Estimated by a model fitted to DFT

Q: What does ML-estimated HSE06 give for the Si–W complex (SiHf–WHf) in polar orthorhombic HfO₂ (Pca2₁) (remark: shallow levels aren't counted)?
A: The transition level ε(2+/3+) measured from the VBM is 0.58 eV.

Task: estimate the estimated HSE06 result for the Mo–N complex (MoY–NO) in cubic Y₂O₃ (remark: shallow levels aren't counted).
Answer: transition level ε(4+/5+) measured from the VBM 0.74 eV